{"formula": "rhombohedral O6 Rh1 Sc3", "sg": "R-3", "xc": "ML-r²SCAN", "remark": "without LO-TO splitting", "maximum zone-center phonon frequency (no LO-TO splitting) [cm^-1]": 675}
{"formula": "BaLaCuS3", "sg": "Pnma", "xc": "ML-r²SCAN+rVV10", "remark": "without LO-TO splitting", "maximum zone-center phonon frequency (no LO-TO splitting) [cm^-1]": 300}
{"formula": "hexagonal Cs1 O2 Tl1", "sg": "P6_3/mmc", "xc": "ML-r²SCANh", "remark": "without LO-TO splitting", "maximum zone-center phonon frequency (no LO-TO splitting) [cm^-1]": 441}
{"formula": "orthorhombic O4 S1 Ti1", "sg": "Pnma", "xc": "ML-r²SCAN+U", "remark": "without LO-TO splitting", "maximum zone-center phonon frequency (no LO-TO splitting) [cm^-1]": 1169}
{"formula": "Th3Ga2S2", "sg": "R-3", "xc": "ML-r²SCAN", "remark": "without LO-TO splitting", "maximum zone-center phonon frequency (no LO-TO splitting) [cm^-1]": 292}
{"formula": "monoclinic Ca1 Hg1 O2", "sg": "Pm", "xc": "ML-r²SCAN0", "remark": "without LO-TO splitting", "maximum zone-center phonon frequency (no LO-TO splitting) [cm^-1]": 652}
{"formula": "rhombohedral Cu3 Dy1 S3", "sg": "R-3", "xc": "ML-r²SCAN", "remark": "without LO-TO splitting", "maximum zone-center phonon frequency (no LO-TO splitting) [cm^-1]": 323}
{"formula": "Bi3VSe7", "sg": "P21", "xc": "ML-HSE", "remark": "without LO-TO splitting", "maximum zone-center phonon frequency (no LO-TO splitting) [cm^-1]": 286}